fluorite-type CaF2(110) with a Ga(010) overlayer by ML-r2SCAN+rVV10 (remark: this method failed a lab check) => work of separation 0.4 J/m²
Ga(010) on Si3N4(10−10) (β-silicon nitride structure) by ML-r2SCAN+rVV10 (remark: this method failed a lab check) => work of separation 2.0 J/m²
Ag(111) on PtSi(111) (MnP structure) by ML-r2SCAN+rVV10 (remark: this method failed a lab check) => work of separation 2.2 J/m²
Co2Si-type Ni2Si(210) with a Cu(111) overlayer by ML-r2SCAN+rVV10 (remark: this method failed a lab check) => work of separation 3.4 J/m²
ruthenium diboride-type OsB2(110) with a Ti(0001) overlayer by ML-r2SCAN+rVV10 (remark: this method failed a lab check) => work of separation 5.6 J/m²
V-terminated aluminium diboride-type VB2(0001) with a W(110) overlayer by ML-r2SCAN+rVV10 (remark: this method failed a lab check) => work of separation 6.2 J/m²
ζ-Fe2N-type Mo2C(110) with an Ir(111) overlayer by ML-r2SCAN+rVV10 (remark: this method failed a lab check) => work of separation 4.7 J/m²
anti-CdI2-type Ta2C(0001) with a Pt3Sn(111) overlayer by ML-r2SCAN+rVV10 (remark: this method failed a lab check) => work of separation 5.0 J/m²
Ru(0001) on NiSi2(111) (fluorite structure) by ML-r2SCAN+rVV10 (remark: this method failed a lab check) => work of separation 4.1 J/m²
rutile-type RuO2(101) with a Mo(110) overlayer by ML-r2SCAN+rVV10 (remark: this method failed a lab check) => work of separation 4.4 J/m²
TaN(11−20) (ε-TaN type) with a Ce(001) overlayer by ML-r2SCAN+rVV10 (remark: this method failed a lab check) => work of separation 3.0 J/m²
rhombohedral MoB2-type MoB2(10−14) with a Ni(001) overlayer by ML-r2SCAN+rVV10 (remark: this method failed a lab check) => work of separation 4.3 J/m²
rock salt-type MgO(001) with a Rh(001) overlayer by ML-r2SCAN+rVV10 (remark: this method failed a lab check) => work of separation 1.1 J/m²
Nb-terminated 211 MAX-type Nb2AlC(0001) with an Ag(001) overlayer by ML-r2SCAN+rVV10 (remark: this method failed a lab check) => work of separation 3.3 J/m²
orthorhombic perovskite-type LaInO3(100) with a Ni(001) overlayer by ML-r2SCAN+rVV10 (remark: this method failed a lab check) => work of separation 2.1 J/m²
Zr-terminated 211 MAX-type Zr2SnC(0001) with a Pd(001) overlayer by ML-r2SCAN+rVV10 (remark: this method failed a lab check) => work of separation 5.5 J/m²
Pd(001) on MgO(001) (rock salt structure) by ML-r2SCAN+rVV10 (remark: this method failed a lab check) => work of separation 1.1 J/m²
GeO2(110) (rutile type) with a Na(110) overlayer by ML-r2SCAN+rVV10 (remark: this method failed a lab check) => work of separation 1.7 J/m²
B-type pentoxide-type Ta2O5(110) with an Au(001) overlayer by ML-r2SCAN+rVV10 (remark: this method failed a lab check) => work of separation 0.8 J/m²
Pt(001) on TaN(10−11) (ε-TaN structure) by ML-r2SCAN+rVV10 (remark: this method failed a lab check) => work of separation 4.3 J/m²
bixbyite-type Sc2O3(110) with a Ca(001) overlayer by ML-r2SCAN+rVV10 (remark: this method failed a lab check) => work of separation 1.1 J/m²
Mo(110) on CeO2(111) (fluorite structure) by ML-r2SCAN+rVV10 (remark: this method failed a lab check) => work of separation 2.5 J/m²
Ga-terminated 211 MAX-type Ti2GaC(0001) with a Ni(001) overlayer by ML-r2SCAN+rVV10 (remark: this method failed a lab check) => work of separation 4.3 J/m²
MnP-type NiSi(011) with a CoAl(110) overlayer by ML-r2SCAN+rVV10 (remark: this method failed a lab check) => work of separation 3.3 J/m²